Estimated by a model fitted to DFT

| Formula | Method | Remark | Result |
|---|---|---|---|
| Cu₂SiSe₃ (010) with a cubic BN (110) overlayer | estimated r2SCAN+rVV10 | - | work of interfacial separation 0.31 J/m² |
| SrHfO₃ (010) with a ZrH₂ (101) overlayer | estimated r2SCAN+rVV10 | this method failed a lab check: work of separation | work of interfacial separation 1.36 J/m² |
| NaI (100) with a Sr₂Nb₅O₉ (001) overlayer | estimated r2SCAN+rVV10 | this method failed a lab check: work of separation | work of interfacial separation 0.6 J/m² |
| P-3m1 Ge2Sb2Te5(0001) on P42/nmc HfO2(100) | estimated r2SCAN+rVV10 | - | work of interfacial separation 0.46 J/m² |
| Sc₄C₃ (110) with a PdCu₃ (110) overlayer | estimated r2SCAN+rVV10 | this method failed a lab check: work of separation | work of interfacial separation 3.35 J/m² |
| Pd(111) on WB(110) (α-MoB structure) | estimated r2SCAN+rVV10 | this method has passed no lab check, and failed one on pairs that react | work of separation (WoS) 3.98 J/m² |
| MoSi₂ (101) with a ScSi (111) overlayer | estimated r2SCAN+rVV10 | - | work of interfacial separation 2.69 J/m² |
| Cmcm YSi(111) on Pm-3m CoGa(111) | estimated r2SCAN+rVV10 | - | work of interfacial separation 3.47 J/m² |
| TlBiS₂ (101̄4) with a Ni₃S₂ (213̄1) overlayer | estimated r2SCAN+rVV10 | this method failed a lab check: work of separation | work of interfacial separation 0.8 J/m² |
| Ga₄GeO₈ (001) with a Ti₂InN (0001) overlayer | estimated r2SCAN+rVV10 | this method failed a lab check: work of separation | work of interfacial separation 4.37 J/m² |
| Sm (0001) with a V₂B₃ (111) overlayer | estimated r2SCAN+rVV10 | - | work of interfacial separation 3.32 J/m² |
| Ccce AuSn4(010) on P63/mmc Pt2Si3(0001) | estimated r2SCAN+rVV10 | - | work of interfacial separation 1.62 J/m² |
| KBr (110)–Cu (001) interface | estimated r2SCAN+rVV10 | this method failed a lab check: a work of adhesion's change between two substrates | work of separation (WoS) 0.49 J/m² |
| Hf₅Te₄ (110) with a Pd (111) overlayer | estimated r2SCAN+rVV10 | - | work of interfacial separation 2.8 J/m² |
| CsPbCl₃ (100) with an YPt₃ (110) overlayer | estimated r2SCAN+rVV10 | this method failed a lab check: work of separation | work of interfacial separation 1.35 J/m² |
| I4/mcm Mo5Si3(100) on P-3m1 BaMg2Bi2(10-11) | estimated r2SCAN+rVV10 | this method failed a lab check: work of separation | work of interfacial separation 1.65 J/m² |
| TiSi (110) with an Ir₂Si (100) overlayer | estimated r2SCAN+rVV10 | - | work of interfacial separation 4.92 J/m² |
| zinc blende-type BN (110)–Al (001) interface | estimated r2SCAN+rVV10 | this method failed its lab check | work of separation (WoS) 1.18 J/m² |
| HfSi₂ (111)–Ir (001) interface | estimated r2SCAN+rVV10 | this method has passed no lab check, and failed one on pairs that react | work of separation (WoS) 5.31 J/m² |
| HfMo₂ (100) with an α-W (110) overlayer | estimated r2SCAN+rVV10 | - | work of interfacial separation 5.37 J/m² |
| Cr₃C₂ (001) with a RuO₂ (100) overlayer | estimated r2SCAN+rVV10 | - | work of interfacial separation 4.12 J/m² |
| Ag (100) with a CuAu₃ (100) overlayer | estimated r2SCAN+rVV10 | - | work of interfacial separation 2.97 J/m² |
| Cu₂HgSiS₄ (110) with a WSi₂ (001) overlayer | estimated r2SCAN+rVV10 | this method failed a lab check: work of separation | work of interfacial separation 1.28 J/m² |
| P63/mmc InGaO3(10-12) on Pnnm RuSb2(101) | estimated r2SCAN+rVV10 | - | work of interfacial separation 1.42 J/m² |